Q: What does ML-HSE06+SOC give for the junction between GaPSb (Sb fraction 0.625) and GaAsSb (Sb fraction 0.375) on InP(001) (remark: this method failed a lab check)?
A: The Ev(GaP0.375Sb0.625) - Ev(GaAs0.625Sb0.375) is 0.04 eV.

Q: What does ML-r²SCAN+rVV10 give for amorphous Ta64Hf29La7 oxide (remark: a learned potential made the glass)?
A: The ΔEf is -3.28 eV/atom.

Task: estimate the ML-r²SCAN result for the (100) surface of Zr7Ta16SnMo8 (space group Cm).
Answer: E_surf 2.38 J/m2

Task: estimate the ML-r²SCAN with HSE06 band edges result for CoGa on top of GaSb(001) (remark: this method failed a lab check).
Answer: n-SBH 0.40 eV